These calculated values have been blurred a little, so none is exact

Compound, Symmetry, System, Theory, Remark, Result
hafnon (HfSiO4), -, Al-on-Si substitution paired with B at a site normally held by Si at nearest-neighbour distance, approximate HSE06, the host may rearrange around Al_Si–B_Si(+1); Al_Si–B_Si can rearrange into a lower defect, thermodynamic charge transition level (+1/0) from the valence band 0.16 eV
alpha-quartz SiO2, -, nearest-neighbor pair of a hydrogen interstitial and carbon substituting for oxygen, approximate HSE06, -, transition level for +1/0 relative to the VBM 1.57 eV
4H-SiC, P63mc, O_C substitutional defect with a single Si vacancy as its nearest neighbour, approximate HSE06, -, ε(0/-1) referenced to the valence band edge 1.87 eV
silicon, -, Au-on-Si substitution paired with the Li_i defect at nearest-neighbour distance, approximate HSE06, -, energy of the -1/-2 transition above the valence band top 0.88 eV
wurtzite ZnO, -, first-neighbour pair formed by a vacancy left by a missing Zn atom and a single Zn vacancy, approximate HSE06, the host may rearrange around v_Zn–v_Zn(-1), ε(-1/-3) referenced to the valence band edge 1.51 eV
diamond-cubic Ge, Fd-3m, N_Ge-H_i pair, approximate HSE06, N_Ge–H_i(-1) may not be converged; at or just beyond a band edge in HSE06, thermodynamic charge transition level (-1/-2) from the valence band 1.16 eV
sapphire (Al2O3), -, one C atom in place of a host Al atom and the Y-on-Al substitution on neighbouring sites, approximate HSE06, -, ε(+1/0) above the valence band maximum 4.54 eV
InGaZnO4, P2/m, "first-neighbour pair formed by Hf on the In sublattice and one F atom in an interstitial position, an ordered alloy", approximate HSE06, Hf_In–F_i(+2) can rearrange into a lower defect; the host may rearrange around Hf_In–F_i(+1); Hf_In–F_i can rearrange into a lower defect, (+2/+1) level measured from the valence band maximum 0.3 eV